Task: estimate the ML-r2SCAN+rVV10 result for amorphous Sb36As13Sn6Al45 (remark: a learned potential made the glass).
Answer: formation energy -0.19 eV/atom

Q: What does ML-r2SCAN with HSE06 band edges give for N at the O position in TbPO4 (I4_1/amd, #141) (in the growth that favours it most) (remark: further charges may be stable)?
A: The formation energy with Fermi level in mid gap is 1.13 eV.

Task: estimate the ML-r2SCAN+rVV10 with HSE06 band edges result for P4/nmm PaAs2(001) on F-43m SiC(110) (remark: this method failed a lab check).
Answer: electron barrier 0.54 eV

Task: estimate the ML-r2SCAN meta-GGA result for the (001) surface of CdGeAsP (I212121) (from the bulk band edges).
Answer: ionization energy 5.24 eV

Task: estimate the ML-HSE06 with spin–orbit coupling result for the Zn0.5Mg0.5Se/germanium heterojunction, pseudomorphic on In0.475Al0.525As(110) (remark: this method failed a lab check).
Answer: hole barrier from the first layer into the second -2.04 eV

Q: What does ML-r2SCAN meta-GGA give for the (111) face of ZrCo7 (P4/mmm, #123)?
A: The surface energy is 2.31 J/m2.

Q: What does ML-r2SCAN meta-GGA give for the Sn_Sc + Sc_Sn antisite pair in Sc5Sn6 (Cmmm, #65) (charge: 0)?
A: The energy to exchange two nearby atoms is 2.04 eV.

Q: What does ML-r2SCAN meta-GGA give for the (331) face of ScIrCuAl (F-43m, #216)?
A: The work function is 3.79 eV.

Task: estimate the ML-r2SCAN meta-GGA result for the (113) face of La2Mg (P4/mmm, #123).
Answer: work function 3.02 eV

Q: What does ML-r2SCAN+rVV10 give for P4_2/mnm tin dioxide (100) on P2/c lutetium tantalate (010) (remark: this method failed a lab check)?
A: The work of separation is 1.04 J/m².

Q: What does ML-r2SCAN meta-GGA give for RhSi3As2 (P1, #1) (remark: without LO-TO splitting)?
A: The highest zone-center phonon frequency is 476 cm-1.

Q: What does ML-r2SCAN+rVV10 with HSE06 band edges give for S on the Mo site in MoSeS (P-3m1, #164) (in the growth that favours it most) (remark: further charges may be stable)?
A: The formation energy with Fermi level in mid gap is 3.87 eV.

Q: What does ML-r2SCAN meta-GGA give for Mn4GeAsN2 (P-6m2, #187)?
A: The plasma frequency is 2.78 eV.

Task: estimate the ML-r2SCAN+U result for Rb4NaNp3O12 (I4/mmm, #139).
Answer: hole mass 14.0 m_e

Q: What does ML-r2SCAN meta-GGA give for Mn2Zn4Mo3Au20 (Imma)?
A: The shear modulus is 33.2 GPa.

Q: What does ML-r2SCAN+D3 give for a-As33S67 (remark: a learned potential made the glass)?
A: The estimated gap without tail states is 2.14 eV.

Q: What does ML-r2SCAN+rVV10 give for amorphous 61.3Bi2O3–38.7TeO2 (mol%) (remark: a learned potential made the glass)?
A: The Young's modulus is 40.6 GPa.

Task: estimate the ML-r2SCAN+rVV10 result for LaSb3O6(PO4)2 (R-3m).
Answer: mean electron effective mass 0.53 m_e

Q: What does ML-HSE06 with spin–orbit coupling give for In0.1875Al0.625Ga0.1875N/Mg0.125Zn0.875O on GaN(0001) (remark: this method failed a lab check)?
A: The hole barrier from the first layer into the second is -0.23 eV.

Task: estimate the ML-r2SCAN with HSE06's shift result for a-Si20Mg3S77 (remark: a learned potential made the glass; this method failed a lab check).
Answer: estimated Tauc gap 2.87 eV

Task: estimate the ML-r2SCAN meta-GGA result for a dilute Ru impurity in Nb.
Answer: heat of solution from its element -1.14 eV

Task: estimate the ML-r2SCAN meta-GGA result for a dilute Pt impurity in Mo.
Answer: heat of solution from its element 0.33 eV

Q: What does ML-r2SCAN+rVV10 give for a neutral Cl vacancy in TlCd3Cl7 (C2/m) (Cl-rich)?
A: The formation energy is 3.44 eV.

Q: What does ML-r2SCAN+rVV10 give for Pm-3m SrMg(100) on Pnma yttrium fluoride (010) (remark: this method failed a lab check)?
A: The work of separation is 0.49 J/m².